Estimated by a model fitted to DFT

Cu (Fm-3m), Zn migration by the vacancy mechanism, fcc, on Cu's site, paired with a vacancy of Cu | ML-r2SCAN meta-GGA | migration barrier 0.82 eV
AlN, C-Zn pair (C_N–Zn_Al) | ML-HSE06 hybrid DFT (remark: shallow levels aren't counted) | (+2/0) CTL above the VBM 1.11 eV
4H-SiC (P6_3mc), Mo_i diffusion, q=+2 | surrogate HSE06 hybrid DFT | migration barrier 3.24 eV
α-quartz GeO2 (P3_121), Ag-P pair (Ag_Ge–P_O) | ML-predicted HSE06 hybrid DFT | Eb (> 0 is attractive) for Ag_Ge⁻¹ + P_O⁺¹ ⇌ (Ag_Ge–P_O)⁰ 4.44 eV
o-HfO2 (Pca2_1), Li-vacancy pair (Li_Hf–Va_Hf) | ML-HSE06 hybrid DFT (remark: shallow levels aren't counted) | (0/-1) CTL above the VBM 1.12 eV
C (Fd-3m), O-Pt pair (O_C–Pt_C) | ML-predicted HSE06 hybrid DFT (remark: shallow levels aren't counted) | (-1/-2) CTL above the VBM 4.25 eV
C-type Sc2O3, C-Li pair (C_O–Li_Sc) | surrogate HSE06 hybrid DFT | Eb (> 0 is attractive) for neutral pair from neutral constituents 6.04 eV
GaAs (F-43m), Hf migration by the interstitial mechanism, zinc-blende, charge +4 | surrogate HSE06 hybrid DFT | migration barrier 2.17 eV
α-quartz SiO2 (P3_221), Ge-Cu pair (Ge_Si–Cu_i) | estimated HSE06 hybrid DFT | Eb (> 0 is attractive) for neutral pair from neutral constituents 1.27 eV
HfZrO4 (Pc), Mg on Zr's site next to a vacancy of Zr, an ordered alloy | ML-predicted HSE06 hybrid DFT (remark: shallow levels aren't counted) | (-2/-3) CTL above the VBM 1.99 eV
Ge, Se at a substitutional site next to vanadium at a substitutional site | ML-predicted HSE06 hybrid DFT | Eb (> 0 is attractive) for Fermi energy at the conduction band edge 1.3 eV
α-Al2O3, Sn-Mn pair (Sn_Al–Mn_i) | estimated HSE06 hybrid DFT | Eb (> 0 is attractive) for Sn_Al⁺¹ + Mn_i⁺⁴ ⇌ (Sn_Al–Mn_i)⁺⁵ -1.86 eV
monoclinic ZrO2 (P21/c), Y on Zr's site next to interstitial Mn | ML-estimated HSE06 hybrid DFT | Eb (> 0 is attractive) for Y_Zr⁻¹ + Mn_i⁻¹ ⇌ (Y_Zr–Mn_i)⁻² -0.02 eV
ZnGaInO4 (P2/m), Be-Ca pair (Be_Zn–Ca_In), an ordered alloy | ML-HSE06 hybrid DFT (remark: shallow levels aren't counted) | (+1/0) CTL above the VBM 0.31 eV
InP, As-Ti pair (As_In–Ti_In) | estimated HSE06 hybrid DFT (remark: shallow levels aren't counted) | (+3/+2) CTL above the VBM 0.3 eV
Si, As-Cu pair (As_Si–Cu_i) | surrogate HSE06 hybrid DFT | Eb (> 0 is attractive) for Fermi energy at mid-gap -0.42 eV